Task: estimate the ML-r²SCAN with HSE06 band edges result for $\mathrm{Sn_{In}}$ in monoclinic double perovskite Sr$_2$InNbO$_6$ (under the most favorable growth conditions for the defect) (remark: further charges may be stable).
Answer: formation energy with the Fermi level at midgap -0.82 eV

Task: estimate the ML-r²SCAN+rVV10 with HSE06 band edges result for $\mathrm{Vac_{Zn}}$ in Mg$_2$ZnS$_2$Se (Cmc2$_1$) (under the most favorable growth conditions for the defect) (remark: further charges may be stable).
Answer: formation energy with the Fermi level at midgap 1.76 eV

Q: What does ML-r²SCAN+rVV10 with HSE06 band edges give for $\mathrm{Vac_{As}}$ in In$_2$GaAlAs$_4$ (I$\bar{4}$) (under the most favorable growth conditions for the defect) (remark: further charges may be stable)?
A: The formation energy with the Fermi level at midgap is 2.19 eV.

Task: estimate the ML model of the study of a defect (r²SCAN+rVV10, against HSE06's band edges) result for interstitial H in InAl7Sb8 (Pmn21) (remark: further charges may be stable).
Answer: defect formation energy (DFE) with E$_F$ at the center of the band gap, under defect-favoring growth conditions 1.47 eV